Estimated by a model fitted to DFT

A calcium–calcium defect pair (Ca(Mg)–Ca(Mg)) in magnesium oxide was studied in surrogate HSE06, where its E_bind (energy cost of separating the pair) for neutral pair from neutral constituents equals -0.05 eV.

A magnesium–molybdenum defect pair (Mg(Zr)–Mo(Zr)) in m-zirconia was studied in surrogate HSE06 (remark: shallow levels aren't counted), where its transition level ε(1−/0) measured from the VBM equals 3.18 eV.

A lutetium–yttrium defect pair (Lu(Zr)–Y(Zr)) in HZO (space group Pc) (ordered alloy phase) was studied in ML-HSE06, where its E_bind (energy cost of separating the pair) for Lu(Zr)′ + Y(Zr)′ ⇌ (Lu(Zr)–Y(Zr))′′ equals -0.17 eV.

Within ML-estimated r2SCAN, diffusion of scandium-site beryllium via scandium vacancies in scandium oxide (space group Ia-3) (bixbyite, 4- charge state) is found to have a migration barrier of 1.92 eV.

Within ML-estimated r2SCAN, vanadium migration by the interstitial mechanism in Ga2O3 (space group C2/m) (β-phase, charge +5) is found to have a migration barrier of 1.1 eV.

N on Sb's site next to W on Ga's site in zinc-blende GaSb (space group F-43m) was studied in surrogate HSE06, where its E_bind (energy cost of separating the pair) for neutral pair from neutral constituents equals 0.47 eV.

Within surrogate HSE06, a carbon–fluorine defect pair (C(Ca)–F(i)) in cubic calcium fluoride (remark: shallow levels aren't counted) is found to have a transition level ε(1−/1+) measured from the VBM of 5.56 eV.

A vacancy–lithium defect pair (V(Si)–Li(i)) in 4H-silicon carbide (space group P6_3mc) was studied in ML-HSE06 (remark: shallow levels aren't counted), where its transition level ε(0/1+) measured from the VBM equals 0.22 eV.

Within ML-predicted r2SCAN, titanium interstitial migration in silicon nitride (space group P6_3/m) (β-phase, 3+ charge state) is found to have a migration barrier of 0.64 eV.

Cl on As's site next to Se on As's site in zinc-blende GaAs (space group F-43m) was studied in surrogate HSE06, where its E_bind (energy cost of separating the pair) for neutral pair from neutral constituents equals 0.31 eV.

As on Al's site next to Ca on Al's site in wurtzite AlN (space group P63mc) was studied in ML-HSE06, where its E_bind (energy cost of separating the pair) for Fermi energy at the valence band edge equals 0.03 eV.

Within surrogate r2SCAN, Au migration by the vacancy mechanism in Si (space group Fd-3m) (diamond-cubic, on Si's site, paired with a vacancy of Si, charge -1) is found to have a migration barrier of 1.43 eV.

Within ML-predicted r2SCAN, tin interstitial migration in yttrium oxyfluoride (space group R-3m) (rhombohedral, 4+ charge state) is found to have a migration barrier of 2.7 eV.

A beryllium–antimony defect pair (Be(Ga)–Sb(Ga)) in gallium nitride was studied in estimated HSE06, where its E_bind (energy cost of separating the pair) for neutral pair from neutral constituents equals 3.79 eV.

A beryllium–cadmium defect pair (Be(B)–Cd(B)) in cubic boron arsenide was studied in ML-predicted HSE06 (remark: shallow levels aren't counted), where its transition level ε(2−/1−) measured from the VBM equals 1.03 eV.

Within ML-predicted HSE06, a phosphorus–cobalt defect pair (P(Zn)–Co(i)) in zinc oxide is found to have an E_bind (energy cost of separating the pair) for P(Zn)^• + Co(i)^• + e⁻ ⇌ (P(Zn)–Co(i))^• of -0.05 eV.